ML-evGW0 gives Ga4S3 (space group Pnma, orthorhombic) an estimated band gap E_g of 1.8 eV.
ML-r2SCAN, quasi-harmonic to first order gives VMnB3 (space group Cmcm, orthorhombic) a r²SCAN orientation-averaged coefficient of linear thermal expansion at 300 K of 6 ppm/K.
ML-r2SCAN, quasi-harmonic to first order predicts that Ti6P (space group P4/mmm, tetragonal) has a r²SCAN orientation-averaged coefficient of linear thermal expansion at 300 K of 8 ppm/K.
ML-HSE06 gives Sr4ScAlO11 (space group Pnma, orthorhombic) an estimated band gap E_g of 5.0 eV.
ML-r2SCAN gives the (010) surface of GaFe2Al2 (space group Cmmm) an E_surf of 1.5 J/m².
ML-r2SCAN predicts that the Al2SeO6(101) surface (space group Pnma, orthorhombic) has an E_vac − E_VBM of 8.1 eV.
ML-r2SCAN and r2SCAN+rVV10 predicts that YInS3 (space group P21212, orthorhombic) has a static k value of 17.
ML-r2SCAN+U gives Mo(PO4)F (space group C2/m, monoclinic) an estimated band gap E_g of 1.7 eV.
ML-HSE06 + SOC gives the junction between ZnSSe (Se fraction 0.8125) and MgSSe (Se fraction 0.375) on a (001) InP substrate (remark: this method failed a lab check) a hole barrier from ZnS0.1875Se0.8125 into MgS0.625Se0.375 of 1.1 eV.
ML-r2SCANh predicts that NaGaGeSe4 (space group I-4, tetragonal) has a high-frequency relative permittivity of 5.3.
ML-r2SCAN+rVV10 predicts that amorphous Ag68Si24Hf8 oxide (remark: a learned potential made the glass) has an energy of formation from the elements of -1.7 eV per atom.
ML-r2SCAN gives KPbB5O9 (space group P21/c, monoclinic) an effective mass of electrons of 2.4 mₑ.